Machine-learning estimates, not calculations

orthorhombic Ni2Si(001) deposited on orthorhombic BeSiN2(010) by ML-predicted r2SCAN+rVV10 (remark: this method failed a lab check: work of separation) → ideal work of separation 2.05 J/m2
I4/m Nb5Se4(100) on Fm-3m NaF(100) by ML-predicted r2SCAN+rVV10 (remark: this method failed a lab check: work of separation) → ideal work of separation 0.1 J/m2
tetragonal Fe2B(101) deposited on cubic PbF2(111) by ML-predicted r2SCAN+rVV10 (remark: this method failed a lab check: work of separation) → ideal work of separation 0.92 J/m2
orthorhombic BaBr2(001) deposited on rhombohedral SbI3(01-12) by ML-predicted r2SCAN+rVV10 → ideal work of separation 0.25 J/m2